# Surrogate-model predictions for possibly hypothetical materials

We ran ML-r2SCAN on amorphous Si80Sr11Y9 oxide (remark: a learned potential made the glass) and found that its estimated energy gap including band tails is 4.60 eV.
We ran ML-HSE06 on CeHfCO6 [P1] and found that its estimated VBM–CBM gap is 3.01 eV.
We ran ML-HSE06+D3 on BiGaO3 [R-3] and found that its estimated VBM–CBM gap is 4.14 eV.
When amorphous SiO2/HfO2 with an oxide layer of 75% Sr and 25% Ba is calculated with ML-r2SCAN (remark: a learned potential made the glass; this method failed a lab check; the HfO2 is largely crystalline), the threshold voltage shift ΔVth is -1.231 V.
We ran ML-r2SCAN on Ga15PbB16 [Cmm2] and found that its rigidity modulus is 73 GPa.
We ran ML-r2SCAN+rVV10 on a film of palladium(100) [Fm-3m] on RbPrSe2(0001) [R-3m] (remark: this method failed a lab check) and found that its work per unit area to separate the interface into two free surfaces is 0.48 J m⁻².
When Sb0.41Y0.24Te0.23Se0.12 glass is calculated with ML-r2SCAN+rVV10 (remark: a learned potential made the glass), the mass density (ρ) is 5.74 g/cm^3.
When a neutral S vacancy in Cu2CdSnTeS3 [Cm] (S-rich) is calculated with ML-r2SCAN, the E_f is 1.72 eV.
When La5H3Se2Br5F3 [R3m] is calculated with ML-r2SCAN+rVV10, the hole effective mass is 3.11 m_e.
When the (11-1) surface plane of SnIrO4 [P21/c] is calculated with ML-r2SCAN, the surface energy is 1.59 J m⁻².
When V4Zn2Ni6Ag5B3 [Cmcm] is calculated with ML-r2SCAN, the plasma frequency is 2.52 eV.
We ran ML-r2SCAN on the calcium monosilicide/H-terminated diamond(111) interface and found that its interfacial energy γ is -0.36 J m⁻².
When Ca3MgTe4 [Pm-3m] is calculated with ML-r2SCAN+rVV10 (remark: without LO-TO splitting), the highest-frequency Γ mode without LO–TO splitting is 194 1/cm.
When the molybdenum(111)/single-layer hafnium disulfide junction is calculated with ML-r2SCAN+rVV10 with HSE06 band edges (remark: this method failed a lab check), the n-type Schottky barrier is 0.38 eV.
When Cs3Rb4NaBe8F24 [C2/c] is calculated with ML-r2SCAN, the hole effective mass is 34 m_e.
We ran ML-r2SCAN on Hf3Zr4AsP7 [P-3m1] and found that its formation energy is -1.37 eV/atom.
We ran ML-r2SCAN+rVV10 on the (001) surface plane of C13H13N3O2S [P-1] and found that its VBM depth below vacuum is 5.25 eV.
When Ag2ScInS4 [I-4] is calculated with ML-r2SCAN+rVV10, the electron effective mass is 0.44 m_e.
When an Ir atom occupying an Ag lattice site (Ir_Ag) in Ag2CuAsO4 [P1] is calculated with an ML model of the study of a defect (r2SCAN, against HSE06's band edges) (remark: further charges may be stable), the E_f(defect) at EF = (EV + EC)/2 for the most favorable chemical potentials is 2.67 eV.
We ran ML-r2SCAN+U on Ca3Y9Ti18CrHfO48 [P1] and found that its formation energy is -3.46 eV/atom.
We ran ML-r2SCAN on the (120) surface plane of CaTl2S4 [P21/c] and found that its VBM depth below vacuum is 5.61 eV.
When the zinc–rhodium anti-site defect pair in YRh4Zn8 [I4/mmm] (charge: 0) is calculated with ML-r2SCAN, the energy cost of swapping two nearby atoms is 0.65 eV.
We ran ML-r2SCAN on the (120) surface plane of Zn2Pt3O8 [Pbcm] and found that its VBM depth below vacuum is 6.06 eV.
When a N atom occupying an O lattice site (N_O) in RbY4TaO9 [P21/m] is calculated with ML-r2SCAN+rVV10 with HSE06 band edges (remark: further charges may be stable), the acceptor ionization energy (0/-1) is 1.77 eV.
When a neutral missing Se atom (v_Se) in PtAsSe [P213] (Se-rich) is calculated with ML-r2SCAN, the E_f is 1.31 eV.
When CdSe0.375Te0.625/In0.375Al0.3125Ga0.3125Sb on In0.5Ga0.5Sb(001) is calculated with ML-HSE06 + SOC (remark: this method failed a lab check), the barrier height for holes going from the first layer to the second layer is -0.77 eV.
When Al2Ga3N5 [P3m1] is calculated with ML-r2SCAN, the estimated VBM–CBM gap is 2.51 eV.
When the (321) surface plane of CoIr3Ga4 [Im-3m] is calculated with ML-r2SCAN, the WF is 4.78 eV.
When the junction between Al0.25In0.75As and Ga0.25Al0.75Sb (substrate: GaP(110)) is calculated with ML-HSE06 + SOC (remark: this method failed a lab check), the barrier height for electrons going from the first layer to the second layer is 0.08 eV.
We ran an ML model of a learned potential on Se0.59Sb0.41 glass and found that its mass density (ρ) is 5.20 g/cm^3.
We ran ML-r2SCAN+rVV10 on a film of titanium nitride (001) on O-terminated PdCoO2(0001) (remark: this method failed a lab check) and found that its reversible work per unit area to separate the interface into two free surfaces is 2.94 J m⁻².
We ran ML-HSE06 on Rb2SiAs2 [Ibam] and found that its estimated VBM–CBM gap is 1.72 eV.